Neural-network predictions for known or invented materials.

crystal, space group, case, theory, remark, "defect's formation energy in mid-gap, under the growth that favours it [eV]"
BeSiB₂As₄, I4̄, H interstitial defect (Hᵢ), "an ML model of the study of a defect (r2SCAN, against HSE06's band edges)", further charges may be stable, 2.37
GeSi, F4̄3m, Fe interstitial defect (Feᵢ), "an ML model of the study of a defect (r2SCAN, against HSE06's band edges)", further charges may be stable, 2.68